Source of all values: a machine-learned model estimating the named method's output, not calculations or measurements. Some random noise has been added.

For the Bi-on-Si substitution at the buried interface of VGe2 (CrSi2 type)-covered Si(111) (remark: an idealized interface), the estimated r2SCAN dopant segregation energy (best interface site relative to the semiconductor interior, negative if the interface is preferred) is -1.1 eV.
Method: estimated HSE06; property: pair binding energy; structure: the nearest-neighbour pair of the Zr interstitial and substitutional Mo on the Ge site in rutile GeO2 (remark: all defects neutral); value: 1.8 eV.
Based on estimated HSE06, the defect-pair binding energy (all species neutral, positive for attraction) for an extra F atom between lattice sites and Mg occupying one Si site in adjacent positions in the SiGe (F-43m) lattice is estimated at 1.42 eV.
Q: What is the estimated r2SCAN+rVV10 relaxed interfacial work of separation for Al(111) in contact with rutile-type SnO2(110) across an interface containing N at 11.6 atoms per nm² (remark: this method failed a lab check: a work of adhesion's change between two substrates)? A: 2.7 J/m2.
The estimated r2SCAN+rVV10 functional places the relaxed work of separation (cost per unit area of detaching the film, with the impurity on the more favourable face) for a film of Ag(111) on W-ended tungsten carbide-type WC(0001) with 11.7 atoms/nm² of C at the interface (remark: this method has passed no lab check, and failed one on pairs that react) at 1.91 J/m².
In estimated r2SCAN, the relaxed separation work associated with the Sn(100)/Hf-ended aluminium diboride-type HfB2(0001) interface with 5.9e14 atoms/cm² of C (remark: not checked against measurements) is 2.8 J/m².
Note that the estimated HSE06 pair binding energy for the Co_Ga substitutional defect with substitutional Sc on the Ga site as its nearest neighbour in zinc-blende GaAs (remark: all defects neutral) is 0.46 eV.
As for the Bi_Ge substitutional defect at the plane of contact between IrGe and Ge(110) (remark: an idealized interface), the segregation energy with estimated r2SCAN comes out at -1.7 eV.
Turning to Nb at an interstitial site at the RhGe/Si(001) interface (remark: an idealized interface), the estimated r2SCAN dopant segregation energy (positive if the dopant prefers the semiconductor interior to every interface site) amounts to -2.34 eV.
